Sc2GeCl2 in #166; ML-r2SCAN+rVV10 shifted to the HSE06 gap; refractive index at 589 nm (along c): 3.2
cubic SrTiO3(100) with a cubic Si(110) overlayer; ML-r2SCAN+rVV10; interface dipole: 1.0 eV
Ca4Ni5Co in #123; ML-r²SCAN; spin polarisation of current: 27 %
Cu5TaCo6 in #25; ML-r²SCAN; interband ε2 (0.75 eV): 59
H-phase Ti2AlN(0001) with a CaCu5-type YCo5(10-10) overlayer; ML-r2SCAN+rVV10; contact potential: -0.3 eV
Ag2Ca8Si in #8; ML-r2SCAN+rVV10; Young's modulus: 31 GPa
Al8SiO14 in #85; ML-r²SCAN; electron density of states mass: 0.4 m_e
C8H7CuF3N4O4S in #9; ML-r2SCAN+rVV10; hole density of states mass: 11 m_e
Ba2Ti2As3 in C2/m, at 300 K; ML-r²SCAN; lattice thermal conductivity (c): 2.5 W/(m K)
La3Zn11InGa2Sn2 in P4/mbm; ML-r²SCAN; reflectance (450 nm): 61 %
NbLi3 in Pm-3m; ML-r²SCAN; reflectance (550 nm): 63 %
CuYGe11 in #12; ML-r²SCAN; plasmonic quality −ε1/ε2 at 633 nm: 0.0
Al2PtSiS6 in #15; ML-r2SCAN+rVV10; magnetic moment: 0.00 μB per atom
URb2Cs3O6 in #12; ML-r²SCAN; distance to the next valence band of its spin: 0.02 eV
AgRbC2 in #123; ML-r²SCAN; birefringence: 0.40
TaSr2N3 in #36; ML-r²SCAN; strongest infrared line's intensity: 1759 km/mol
Pd12Ti3Mg in #123; ML-r²SCAN; cohesive energy: 4.7 eV/atom
PuSrLi2S4 in #10; ML-r2SCAN+rVV10; distance to the next valence band: 0.34 eV
cubic Si(110) with an orthorhombic Zr3AlN(001) overlayer, fit 3; ML-r2SCAN+rVV10; shortest distance across: 2.5 Å
Au9PtGa4Zn8Mn2 in #1; ML-r²SCAN; elastic constant (C33): 146 GPa
VCrIrPt in Pmmm; ML-r²SCAN; interband ε2 (3 eV): 27
ZnPdSrGe2 in #119; ML-r²SCAN; permittivity at 633 nm (ε2): 10
ordered Sn0.5Ge0.25Si0.25 in #129; ML-r²SCAN; lowest plasma frequency: 3.4 eV
Cu2HfP2 in #63; ML-r²SCAN; interband ε2 (2 eV): 20